Estimated by a model fitted to DFT

Compound	Functional	Remark	Work of separation [J/m²]
cubic MgPd(110)/monoclinic HfSe₃(001) junction	ML-r2SCAN+rVV10	this method failed a lab check: work of separation	1.14
I4/mcm W5Si3(110) on P63/mmc PdTe(10-10)	ML-r2SCAN+rVV10	-	2.64